crystal & symmetry & system & functional & remark & result \\
\hline
Ca2GaAl2 & #12 & - & ML-r2SCAN & - & bare plasma frequency ωpl 3.1 eV \\
bilayer LiAuCl4O12 & - & - & ML-r2SCAN+rVV10 & this method failed a lab check & W_sep 0.26 J m⁻² \\
GeSe2 & Pca21 & Ga on Ge's site & ML-HSE06 & further charges may be stable & (0/-1) CTL above the VBM 0.5 eV \\
Al8TlBSb10 & #44 & - & ML-HSEsol & without LO-TO splitting & highest optical phonon frequency at Γ 484 cm^-1 \\
V3Si(221) & #223 & - & ML-PBEsol & - & E_surf 2.8 J m⁻² \\
K2Ca2Br3F3(001) & #11 & - & ML-r2SCAN+rVV10 & - & E_surf 0.2 J m⁻² \\
Ag2GaAlSe4 & I-4 & Mg on Ga's site & ML-r2SCAN+rVV10 with HSE06 band edges & further charges may be stable & (+1/0) CTL above the VBM 0.0 eV \\
In69H31 glass (1.704 g/cc) & - & - & ML-r2SCAN & a learned potential made the glass & static relative permittivity 19 \\
amorphous Ti0.8Al0.2O1.38N0.35 on 4H-SiC & - & - & ML-r2SCAN with hybrid band edges & a learned potential made the glass; this method failed a lab check & conduction band offset (CBO, the insulator minus the semiconductor) -0.7 eV \\
InAl3Sb4 & #215 & antisite antimony on the indium sublattice, in the growth that favours it most & ML-r2SCAN+rVV10 with HSE06 band edges & further charges may be stable & midgap formation energy 1.4 eV \\
Zn3SeS2 & #9 & sulfur-site oxygen & ML-HSE06 & further charges may be stable & (0/-1) CTL above the VBM 3.0 eV \\
TaV3Bi4O16 & #64 & vanadium vacancy defect & ML-r2SCAN with HSE06 band edges & further charges may be stable & (0/-1) CTL above the VBM 1.5 eV \\
C17H15NO4 & #1 & - & ML-r2SCAN+rVV10 & - & hole mass 10 m_0 \\
NaLiHgBr4 & P-1 & - & ML-HSE06 & - & estimated VBM–CBM gap 3.3 eV \\
film of a-Al0.5Ta0.5O1.45N0.36 on ML MoS2 & - & - & ML-r2SCAN with hybrid band edges & a learned potential made the glass; this method failed a lab check & conduction band offset (CBO, the insulator minus the semiconductor) 1.2 eV \\
CuS/InGaAs2(001) Schottky contact & - & - & ML-r2SCAN & - & interfacial energy 0.3 J m⁻² \\